Learned estimates of DFT results (not simulated directly).

## amorphous Co67Fe22B11
ML-r2SCAN results
remark: a learned potential made the glass; the modulus is about 15% above a fully relaxed glass's
Young's modulus: 163 GPa

## zinc uranate (11$\bar{2}$) (P$\bar{1}$), from the bulk band edges
ML-r2SCAN results
ionization potential: 7.18 eV

## C10H24Pb2O14 (P-1)
ML-r²SCAN+rVV10 results
electron effective mass: 2.46 m_e

## LaMnGa$_4$ (Cmcm)
ML-r2SCAN results
formation energy: -0.45 eV/atom

## VTe$_2$–ML InSe interface
ML-r²SCAN+rVV10 results
unrelaxed work of separation: 0.25 J/m²

## CaNb4O6 (P4/mmm), neutral Ca vacancy, Ca-rich
ML-r2SCAN results
formation energy: 2.44 eV

## Ba2SrMgBi2Sb2 (P-3m1)
ML-r2SCAN results
shear modulus: 18.5 GPa

## Al$_4$In$_{32}$BiAs$_3$ (R3m)
ML-HSE06 results
predicted band gap: 0.00 eV